Surrogate-model predictions for known or invented materials (not calculations).

formula & space group & case & method & remark & result \\
\hline
Li2ZnGeS4 & Pna21 & In on Ge's site & ML-DD-RSH-CAM & further charges may be stable & (+/0) defect level above the top of the valence band 0.97 eV \\
Sr2Nb2O7 & C2/m & - & ML-r2SCAN & - & direction-averaged phonon thermal conductivity of the isotopically pure crystal at 300 K from the Boltzmann transport equation with r2SCAN 3.6 W/m·K \\
W(110) on a ζ-Fe2N-structured W2C(101) substrate & - & - & ML-r²SCAN+rVV10 & this method failed a lab check & ideal work of separation 5.05 J m-2 \\
manganese titanium telluride (MnTiTe2) & Pbcn & (010)-oriented surface & ML-r²SCAN+rVV10 & - & electron work function 4.57 eV \\
YMgZnAl intermetallic & F-43m & - & ML-r2SCAN & - & estimated energy band gap 0.00 eV \\
Ga0.4375In0.5625As/Zn0.5Hg0.5Te heterojunction (substrate: GaSb(001)) & - & - & ML-HSE06 with spin–orbit coupling & this method failed a lab check & VBM of In0.5625Ga0.4375As relative to Hg0.5Zn0.5Te -0.15 eV \\
RuSb2(010) [Pnnm] on top of La2TiO5(100) [Pnma] & - & - & ML-r²SCAN+rVV10 with HSE06 band edges & - & VBM of RuSb2 relative to La2TiO5 2.66 eV \\
copper antimonide (CuSb) & P6_3/mmc & (11-21)-oriented surface & ML-r²SCAN+rVV10 & - & electron work function 4.59 eV \\
ScBO3 (scandium borate) & R-3c & Sc-site vanadium & ML-r²SCAN with HSE06 band edges & further charges may be stable & (+/0) defect level above the top of the valence band 2.36 eV \\
magnesium copper hafnium sulfide (MgCu2HfS4) & C2/c & - & ML-HSEsol & - & ε(0) 14.2 \\
potassium lithium titanium sulfide (KLiTiS3) & C2/c & 300 K & ML-r2SCAN & - & lattice thermal conductivity without isotope scattering 1.45 W/m·K \\
YNi & Pnma & (201) surface & ML-r2SCAN & - & electron work function 3.19 eV \\